Values estimated by a neural network for possibly hypothetical materials (not calculations):

crystal, symmetry, method, result
RhCrV3B4, "Cm, No. 8", ML-r2SCAN, size of the spin polarisation at Fermi level 0.7 %
Ni2OAl2, "P4/mbm, No. 127", ML-r2SCAN, permittivity at 633 nm (ε1) 1.1
Pb2Bi3Nb3O14, "C2, No. 5", ML-r²SCAN with spin–orbit coupling, conduction spin splitting coefficient α 0.2801 eV Å
P42/mnm MgF2(100) on F-43m NbRuP(110), -, ML-r²SCAN+rVV10, shortest distance across 2.12 Å
CrAsSe2, "I-43m, No. 217", ML-r2SCAN, longitudinal sound speed 4.26 km/s
Pt6Ba2GeSi, "R-3m, No. 166", ML-r2SCAN, universal anisotropy index 1.13
CoZrTaSb4, R3m, ML-r2SCAN, states at Fermi level 0.388 per eV per atom
Al3YSrO7, "P21, No. 4", ML-r²SCAN shifted to the HSE06 gap, refractive index at 589 nm 1.72
cadmium metatantalate, "P-31m, No. 162", ML-r2SCAN, volume 12.7 Å³/atom
PdRhCoTi, "Pm, No. 6", ML-r2SCAN, interband ε2 (1 eV) 29.3
SmSbTe, P4/nmm, ML-r²SCAN+rVV10, volume 28.9 Å³/atom
CoInF6, P-1, ML-r²SCAN+U, hydrostatic bulk modulus 21 GPa
Ba2Sr14Co21Cu3O40, C2/m, ML-r²SCAN shifted to the HSE06 gap, refractive index at 589 nm (along c) 2.18
Sn2AlLiF8, "P-1, No. 2", ML-r²SCAN shifted to the HSE06 gap, refractive index at 589 nm 1.71
RhPdPtSb, P4/nmm, ML-r2SCAN, elastic constant (C11) 246 GPa
Ir3Bi8Ga4La3, "P4mm, No. 99", ML-r2SCAN, vibrational free energy (600 K) -242 meV/atom